Estimates, from a fitted model

# ML-estimated formation enthalpy [eV/atom]; ML-estimated Young modulus [GPa]
V0.85Sb0.15O2: -2.3, 130
Ho6IrO12: -3.3, 180
ZnH4Zn3: 0.01, 66
CeZn13: -0.20, 140
Mn3N1.755O0.195: -0.51, 210
Ce(WO4)2: -2.6, 80
CaTe6O13: -1.4, 61
SmTi2ScNiO8: -3.2, 220